All results below come from a machine-learned surrogate that estimates what the named method would give; none is a calculation or measurement. Some random noise has been added.

Applied to an interface holding a sheet density of 1.2e15 F atoms per cm² between Pd(111) and MoO2(100) (remark: not checked against measurements), ML-predicted r²SCAN gives the work of separation as 0.2 J/m².
We report the ML-predicted r²SCAN work of separation for Nb2O5(110) covered first with 4.8 S atoms per square nanometre and then with W(110) (remark: not checked against measurements) as 0.4 J/m².
In this work, the relaxed separation work for the AgMg(110)/GaN(10-10) boundary decorated with Cl at 6.1 atoms per nm² (remark: not checked against measurements) at the ML-predicted r²SCAN level is 0.5 J/m².
ML-predicted r²SCAN relaxed separation energy per unit area for the Cu(111)-on-LiF(110) interface carrying 7.2 B atoms per square nanometre (remark: not checked against measurements): 0.37 J/m².
For the relaxed work of adhesion for Pd(111) deposited over a sheet density of 5.7e14 Cl atoms per cm² on β-silicon nitride-type Si3N4(10-10) (remark: not checked against measurements), the ML-predicted r²SCAN value is about 0.6 J/m².
The value we adopt for the ML-predicted r2SCAN+rVV10 work of separation (relaxed separated slabs minus the joined interface, per unit area, with the impurity on its preferred side) of the NiAl(110)/N-terminated Ta2N(-12-11) stack with P at 11.8 atoms per nm² between the layers (remark: this method has passed no lab check, and failed one on pairs that react) is 2.1 J/m².
The table lists the ML-predicted r2SCAN+rVV10 relaxed work of separation (cost per unit area of detaching the film, with the impurity on the more favourable face) for Pb(001) on LiNbO3(11-20) with 3.7 atoms/nm² of Cl trapped beneath the film (remark: this method failed a lab check: a work of adhesion's change between two substrates) as 0.5 J/m².
ML-predicted r²SCAN relaxed work of adhesion for an interface holding an amount of Cr equivalent to 2/3 ML between W(110) and N-terminated ε-TaN-type TaN(11-21) (remark: not checked against measurements): 4.3 J/m².
For the Au(001)-on-bixbyite-type In2O3(110) interface carrying 11.0 Mg atoms per square nanometre (remark: this method failed a lab check: a work of adhesion's change between two substrates), the work of separation (relaxed separated slabs minus the joined interface, per unit area, with the impurity on its preferred side) expected from ML-predicted r2SCAN+rVV10 is about 2.33 J/m².
Estimated work of separation (relaxed separated slabs minus the joined interface, per unit area, with the impurity on its preferred side) for a layer of Au(111) on a substrate of C49-type TiSi2(111) with 4.9 atoms/nm² of N sandwiched between them (remark: not checked against measurements) (ML-predicted r²SCAN): about 1.3 J/m².
As for the Cu(111)/NiGe(111) junction incorporating 1.1e15 Si atoms per square centimetre (remark: not checked against measurements), the relaxed separation work with ML-predicted r²SCAN comes out at 1.8 J/m².
ML-predicted r2SCAN+rVV10 puts the relaxed work of separation (impurity left on the energetically preferred surface) for the Ir(111)/RuO2(101) junction incorporating N at a dose of 4.1e14 cm^-2 (remark: this method has passed no lab check, and failed one on pairs that react) at 1.56 J/m².
Result for MgAl2O4(001) covered first with a sheet density of 8.4e14 B atoms per cm² and then with Pd(111) (remark: this method failed a lab check: a work of adhesion's change between two substrates), ML-predicted r2SCAN+rVV10 level, interfacial work of separation (both surfaces relaxed, impurity retained by the one that binds it more strongly): 0.68 J/m².
Checked the ML-predicted r2SCAN+rVV10 relaxed separation work (lower of the values for leaving the impurity on the film or on the substrate) for Sr-terminated SrHfO3(101) covered first with 9.0e14 B atoms per square centimetre and then with Rh(111) (remark: this method failed a lab check: a work of adhesion's change between two substrates) and got about 2.61 J/m².
Within the ML-predicted r2SCAN+rVV10 approximation, the work of separation after relaxation for an overlayer of W(110) on N-terminated tungsten carbide-type TaN(10-12) with O at 2/3 monolayer coverage at the buried interface (remark: this method has passed no lab check, and failed one on pairs that react) takes the value about 1.7 J/m².
The ML-predicted r2SCAN+rVV10 work of separation (relaxed separated slabs minus the joined interface, per unit area, with the impurity on its preferred side) for the Pd(001)/YOF(0001) stack with 12.9 S atoms per square nanometre between the layers (remark: this method failed a lab check: a work of adhesion's change between two substrates) is 0.3 J/m².
